Properties predicted by machine learning for possibly hypothetical materials

We ran ML-r²SCAN on a (100)-oriented diarsenic pentoxide surface (space group #135) and found that its E$_{vac}$ − E$_{VBM}$ is 9.4 eV.

When a (01$\bar{1}$)-oriented indium(III) arsenate surface (space group #2) is calculated with ML-r²SCAN+U+rVV10, the E$_{vac}$ − E$_{VBM}$ is 7.9 eV.

We ran ML-r²SCAN+rVV10 on the (01-12) surface of Ge4Te3Se (space group R3m) and found that its E$_{vac}$ − E$_{VBM}$ is 4.7 eV.

We ran ML-r²SCAN+rVV10 on a (10$\bar{2}$)-oriented WC$_2$SeO$_8$ surface (space group #5) and found that its E$_{vac}$ − E$_{VBM}$ is 7.9 eV.

When a (101)-oriented SnBa$_3$O$_5$ surface (space group #140) is calculated with ML-r²SCAN, the E$_{vac}$ − E$_{VBM}$ is 4.2 eV.

We ran ML-r²SCAN+rVV10 on a (0001)-oriented ordered Sb$_2$Se$_{2.5}$S$_{0.5}$ surface (space group #164) and found that its E$_{vac}$ − E$_{VBM}$ is 5.5 eV.

When a (0001)-oriented Sr$_2$MgN$_2$ surface (space group #164) is calculated with ML-r²SCAN+rVV10, the E$_{vac}$ − E$_{VBM}$ is 2.2 eV.

When the (111) surface of BiGa3O6 (space group Ia-3) is calculated with ML-r²SCAN, the E$_{vac}$ − E$_{VBM}$ is 5.8 eV.

When a (11$\bar{2}$)-oriented HgB$_2$W$_4$S$_{10}$ surface (space group #12) is calculated with ML-r²SCAN, the E$_{vac}$ − E$_{VBM}$ is 5.2 eV.

When the (100) surface of LiAg3Te2 (space group P21/c) is calculated with ML-r²SCAN, the E$_{vac}$ − E$_{VBM}$ is 4.6 eV.

We ran ML-r²SCAN+U on a (010)-oriented MoRh$_2$S$_6$ surface (space group #60) and found that its E$_{vac}$ − E$_{VBM}$ is 5.5 eV.

When the (111) surface of Cs2AgInCl6 (space group Fm-3m) is calculated with ML-r²SCAN, the E$_{vac}$ − E$_{VBM}$ is 6.0 eV.

When the (11-23) surface of Tl2NpTa3O12 (space group R-3m) is calculated with ML-r²SCAN, the E$_{vac}$ − E$_{VBM}$ is 6.1 eV.

We ran ML-r²SCAN on a (10$\bar{1}$0)-oriented strontium chlorovanadate surface (space group #176) and found that its E$_{vac}$ − E$_{VBM}$ is 6.2 eV.

We ran ML-r²SCAN on a (001)-oriented Cu$_2$LiO$_2$ surface (space group #62) and found that its E$_{vac}$ − E$_{VBM}$ is 3.8 eV.

We ran ML-r²SCAN+rVV10 on a (100)-oriented PbKSbS$_4$ surface (space group #62) and found that its E$_{vac}$ − E$_{VBM}$ is 5.2 eV.

We ran ML-r²SCAN on a (100)-oriented SnNa$_2$H$_2$F$_8$ surface (space group #12) and found that its E$_{vac}$ − E$_{VBM}$ is 9.5 eV.

When a (111)-oriented monoclinic BaSrMg₂Ta₂N₆ surface (space group P2/c, No. 13) is calculated with ML-r²SCAN, the E$_{vac}$ − E$_{VBM}$ is 3.3 eV.

We ran ML-r²SCAN+rVV10 on a (110)-oriented silver aluminum disulfide surface (space group #122) and found that its E$_{vac}$ − E$_{VBM}$ is 6.3 eV.

We ran ML-r²SCAN+rVV10 on the (210) surface of Ga2Se5 (space group Pnnm) and found that its E$_{vac}$ − E$_{VBM}$ is 5.8 eV.

We ran ML-r²SCAN on the (010) surface of AgBiO2 (space group Pc) and found that its E$_{vac}$ − E$_{VBM}$ is 4.9 eV.

When a (100)-oriented beryllium silicon nitride surface (space group #92) is calculated with ML-r²SCAN, the E$_{vac}$ − E$_{VBM}$ is 6.0 eV.

We ran ML-r²SCAN+rVV10 on a (100)-oriented cubic Cs₃TaTe₄ surface (space group I4̄3m, No. 217) and found that its E$_{vac}$ − E$_{VBM}$ is 4.6 eV.

We ran ML-r²SCAN on a (112)-oriented tetragonal LiAl₂AsS₂ surface (space group I4̄m2, No. 119) and found that its E$_{vac}$ − E$_{VBM}$ is 5.8 eV.

When a (010)-oriented Hg$_6$Tl$_2$KP$_3$Se$_{12}$ surface (space group #8) is calculated with ML-r²SCAN, the E$_{vac}$ − E$_{VBM}$ is 5.5 eV.

We ran ML-r²SCAN+U on a (110)-oriented magnesium metasilicate surface (space group #62) and found that its E$_{vac}$ − E$_{VBM}$ is 6.9 eV.

When the (10-1) surface of Na2CaPtO4 (space group P2/c) is calculated with ML-r²SCAN, the E$_{vac}$ − E$_{VBM}$ is 3.7 eV.

We ran ML-r²SCAN+rVV10 on the (10-1) surface of Cs2Sn3Cl8 (space group C2/m) and found that its E$_{vac}$ − E$_{VBM}$ is 5.9 eV.

When a (01$\bar{1}$5)-oriented Mg$_2$Sr$_2$Sb$_2$Te surface (space group #166) is calculated with ML-r²SCAN+rVV10, the E$_{vac}$ − E$_{VBM}$ is 4.1 eV.

When the (11-20) surface of Mg3GeTe (space group R3m) is calculated with ML-r²SCAN+rVV10, the E$_{vac}$ − E$_{VBM}$ is 4.2 eV.

When a (117)-oriented PdCo$_3$Mn$_5$K$_2$O$_{18}$ surface (space group #22) is calculated with ML-r²SCAN+U, the E$_{vac}$ − E$_{VBM}$ is 5.4 eV.

When a (101)-oriented TlAgS surface (space group #62) is calculated with ML-PBEsol, the E$_{vac}$ − E$_{VBM}$ is 4.1 eV.